Machine-learning estimates (not calculations)

When amorphous SiO2/HfO2 with a mixed-oxide dipole layer (75% Sr, 25% Sn) is calculated with ML-r²SCAN (remark: a learned potential made the glass; this method failed a lab check; the HfO2 is largely crystalline), the gate threshold voltage shift is -0.914 V.
We ran ML-r²SCAN on amorphous SiO2/HfO2 with an oxide layer of 75% Pb and 25% Sn (remark: a learned potential made the glass; this method failed a lab check; the HfO2 is largely crystalline) and found that its gate threshold voltage shift is -0.720 V.
When amorphous SiO2/HfO2 with an oxide layer of 75% Nb and 25% Sn is calculated with ML-r²SCAN (remark: a learned potential made the glass; this method failed a lab check; the HfO2 is largely crystalline), the gate threshold voltage shift is -0.217 V.
When amorphous SiO2/HfO2 with an oxide layer of 50% Na and 50% Ce is calculated with ML-r²SCAN (remark: a learned potential made the glass; this method failed a lab check; the HfO2 is largely crystalline), the gate threshold voltage shift is -0.987 V.
When amorphous SiO2/HfO2 with a mixed-oxide dipole layer (75% Ge, 25% Bi) is calculated with ML-r²SCAN (remark: a learned potential made the glass; this method failed a lab check; the HfO2 is largely crystalline), the gate threshold voltage shift is -0.357 V.
When amorphous SiO2/HfO2 with a mixed-oxide dipole layer (50% B, 50% Nb) is calculated with ML-r²SCAN (remark: a learned potential made the glass; this method failed a lab check; the HfO2 is largely crystalline), the gate threshold voltage shift is -0.192 V.
When amorphous SiO2/HfO2 with a mixed-oxide dipole layer (75% Sc, 25% Eu) is calculated with ML-r²SCAN (remark: a learned potential made the glass; this method failed a lab check; the HfO2 is largely crystalline), the gate threshold voltage shift is -0.186 V.
We ran ML-r²SCAN on amorphous SiO2/HfO2 with a mixed-oxide dipole layer (50% In, 50% Nb, 10.9×10¹⁴ cations/cm²) (remark: a learned potential made the glass; this method failed a lab check; the HfO2 is largely crystalline) and found that its gate threshold voltage shift is -0.139 V.
We ran ML-r²SCAN on amorphous SiO2/HfO2 with a mixed-oxide dipole layer (75% Ba, 25% Ti) (remark: a learned potential made the glass; this method failed a lab check; the HfO2 is largely crystalline) and found that its gate threshold voltage shift is -1.120 V.
When amorphous SiO2/HfO2 with a mixed-oxide dipole layer (75% Tb, 25% La) is calculated with ML-r²SCAN (remark: a learned potential made the glass; this method failed a lab check; the HfO2 is largely crystalline), the gate threshold voltage shift is -0.477 V.
When amorphous SiO2/HfO2 with an oxide layer of 75% Al and 25% Cs is calculated with ML-r²SCAN (remark: a learned potential made the glass; this method failed a lab check; the HfO2 is largely crystalline), the gate threshold voltage shift is -0.529 V.
We ran ML-r²SCAN on amorphous SiO2/HfO2 with a mixed-oxide dipole layer (75% Ca, 25% Pr) (remark: a learned potential made the glass; this method failed a lab check; the HfO2 is largely crystalline) and found that its gate threshold voltage shift is -0.824 V.